compound  symmetry  system  theory  remark  result
Ti(0001) on OsB2(110) (ruthenium diboride structure)  -  -  ML-r²SCAN+rVV10  this method failed a lab check  work of separation 5.58 J m⁻²
Al3Hf2Mo  Cmcm  (021) slab  ML-r2SCAN  -  work function Φ 4.01 eV
Pmmn Cu3Sn(001) on Fm-3m K2Te(111)  -  -  ML-r²SCAN+rVV10 with HSE06 band edges  this method failed a lab check  n-type barrier height 1.20 eV
GeO6Pd2  P42/mnm  -  ML-r²SCAN, quasi-harmonic to first order  -  mean linear thermal expansion coefficient at 300 K from r2SCAN 4.9 ppm/°C
MoN/Ge (100) Schottky contact  -  -  ML-r²SCAN with HSE06 band edges  this method failed a lab check  n-type barrier height 0.66 eV
MoNbO  Pmmn  -  ML-r²SCAN+U+rVV10  without LO-TO splitting  ω_max(Γ) 505 cm-1
CaSiSr  F-43m  Ca_Sr + Sr_Ca antisite pair, charge: 0  ML-r2SCAN  -  formation energy of a pair of neighbouring anti-site defects -0.02 eV
RbO (011)/GeSb2Te4 (0001) interface  -  -  ML-r²SCAN+rVV10  this method failed a lab check  work of separation 0.29 J m⁻²
La3Li2O18RbTi6  Cmc21  -  ML-r2SCAN  -  bulk modulus K 110 GPa
NaO2Rh  R-3m  (10-14) slab  ML-RPBE  -  O adsorption energy (RPBE) 1.37 eV
hafnium titanate (HfTiO4)  P2/c  -  ML-r2SCAN  without LO-TO splitting  ω_max(Γ) 796 cm-1
LaRhPb3  P4/nmm  La and Pb on each other's sites, charge: 0  ML-r2SCAN  -  formation energy of a pair of neighbouring anti-site defects 0.87 eV